Formula	Space group	Theory	Cohesive energy [eV atom⁻¹]
Mg2Sr3Si2	R3m	ML-r2SCAN meta-GGA	2.87
SrRb$_{2}$GeTe$_{4}$	#82	ML-r2SCAN meta-GGA	3.02
Hf$_{3}$Mn$_{14}$InSi$_{4}$Pt$_{4}$	#160	ML-r2SCAN meta-GGA	4.66
MgZn2Sb2P4	C2/m	ML-r2SCAN+rVV10	2.99
Mg$_{2}$Ir$_{4}$Ga$_{3}$Ge	#26	ML-r2SCAN meta-GGA	4.91
Tl$_{8}$Mg$_{3}$Ga$_{4}$MoF$_{28}$	#1	ML-r2SCAN meta-GGA	4.15
HfZrUPd	#215	ML-r2SCAN meta-GGA	5.69
Ag$_{3}$Sn$_{4}$	#12	ML-r2SCAN meta-GGA	2.96
Sr$_{2}$ThTiO$_{6}$	#8	ML-r2SCAN meta-GGA	6.68
Ta10V3Si18Os2C6	I4/mmm	ML-r2SCAN meta-GGA	6.66
YAu$_{2}$	#191	ML-r2SCAN meta-GGA	4.51
Sn$_{3}$SO$_{6}$	#173	ML-r2SCAN+rVV10	4.44
Mg3RuAl3Sn2	P-62m	ML-r2SCAN meta-GGA	3.38
Hf$_{4}$TiIr	#162	ML-r2SCAN meta-GGA	6.53
CsKS	P4/nmm	ML-r2SCAN+rVV10	2.88
Ni4SnGe	P2221	ML-r2SCAN meta-GGA	4.47
CuZr$_{2}$Zn	#164	ML-r2SCAN meta-GGA	4.33
Ir3Zr2P2	R-3m	ML-r2SCAN+rVV10	6.93
ZnSi$_{3}$As$_{2}$	#119	ML-r2SCAN meta-GGA	3.63
Co$_{2}$Ni$_{2}$Cu	#139	ML-r2SCAN meta-GGA	4.51
SrIrTc$_{9}$	#194	ML-r2SCAN meta-GGA	5.91
BaSrNi2	Amm2	ML-r2SCAN meta-GGA	3.22
C$_{10}$H$_{13}$NaO$_{9}$	#2	ML-r2SCAN+rVV10	4.77
C$_{12}$H$_{9}$ClN$_{2}$O$_{4}$Pb	#9	ML-r2SCAN+rVV10	5.14
Ca4Mg10Ag3Pd3	Pmm2	ML-r2SCAN meta-GGA	2.63
IrMg$_{2}$Pd$_{2}$	#139	ML-r2SCAN meta-GGA	4.21
WNb2Au	P4/mmm	ML-r2SCAN meta-GGA	6.13
Ca$_{2}$TaCu	#11	ML-r2SCAN meta-GGA	3.78
Rb$_{2}$K$_{2}$ZrPo$_{4}$	#15	ML-r2SCAN meta-GGA	2.95
Y2TaPt9	P4/mmm	ML-r2SCAN meta-GGA	6.61
ZnCr3Ge4Se11	R-3	ML-r2SCAN+rVV10	3.61
Y$_{2}$Ni$_{2}$Zn	#76	ML-r2SCAN meta-GGA	4.21